Estimates for ideal, clean interfaces

When an Ag(111) [Fm$\bar{3}$m]/NaF(100) [Fm$\bar{3}$m] stack is calculated with ML-r²SCAN+rVV10 (remark: this method failed a lab check: work of separation), the work of separation is 0.37 J/m².
We ran ML-r²SCAN+rVV10 on an Au(100) [Fm$\bar{3}$m]/Ag$_3$Sn(001) [Pmmn] stack and found that its work of separation is 2.2 J/m².
We ran ML-r²SCAN+rVV10 on P312 SrGeTeO6(11-20) on P6322 BaAl2O4(0001) and found that its work of separation is 2.11 J/m².
We ran ML-r²SCAN+rVV10 on a GaF$_3$(10$\bar{1}$4) [R$\bar{3}$c]/HfGeO$_4$(001) [I4$_1$/a] stack and found that its work of separation is 1.39 J/m².
When an YPt$_2$(111) [Fd$\bar{3}$m]/Na$_2$PtO$_2$(011) [Immm] stack is calculated with ML-r²SCAN+rVV10 (remark: this method failed a lab check: work of separation), the work of separation is 1.52 J/m².
When a NdCd(100) [Pm$\bar{3}$m]/WO$_3$(001) [P4/nmm] stack is calculated with ML-r²SCAN+rVV10 (remark: this method failed a lab check: work of separation), the work of separation is 3.88 J/m².
We ran ML-r²SCAN+rVV10 on Pm-3m ScRh3(111) on P63/mmc Mg(0001) and found that its work of separation is 2.76 J/m².
When Cd(0001) on HfO2(111) (baddeleyite structure) is calculated with ML-r²SCAN+rVV10 (remark: this method failed a lab check: a work of adhesion's change between two substrates), the work of separation is 0.48 J/m².
When an Al$_2$O$_3$(01$\bar{1}$2) [R$\bar{3}$c]/ZnO$_2$H$_2$(001) [P2$_1$2$_1$2$_1$] stack is calculated with ML-r²SCAN+rVV10, the work of separation is 2.23 J/m².
When a Na$_2$S(111) [Fm$\bar{3}$m]/SrAgP(10$\bar{1}$0) [P6$_3$/mmc] stack is calculated with ML-r²SCAN+rVV10, the work of separation is 0.54 J/m².
We ran ML-r²SCAN+rVV10 on P-6m2 NbN(10-11) on P4/nmm CaHI(001) (remark: this method failed a lab check: work of separation) and found that its work of separation is 0.79 J/m².
We ran ML-r²SCAN+rVV10 on Ni(111) on Ga2O3(100) (β-gallia structure) (remark: this method failed a lab check: a work of adhesion's change between two substrates) and found that its work of separation is 1.25 J/m².
When a Fe$_2$B(101) [I4/mcm]/BaNb$_7$O$_9$(001) [P4/mmm] stack is calculated with ML-r²SCAN+rVV10, the work of separation is 1.79 J/m².
We ran ML-r²SCAN+rVV10 on a Ba$_2$HfS$_4$(101) [I4/mmm]/BaTiO$_3$(100) [P4mm] stack and found that its work of separation is 0.84 J/m².
When a SmSI(0001) [R$\bar{3}$m]/BaTe$_3$(101) [P$\bar{4}$2$_1$m] stack is calculated with ML-r²SCAN+rVV10, the work of separation is 0.25 J/m².
We ran ML-r²SCAN+rVV10 on Pbcm PbO(100) on R-3 MgPSe3(0001) and found that its work of separation is 0.24 J/m².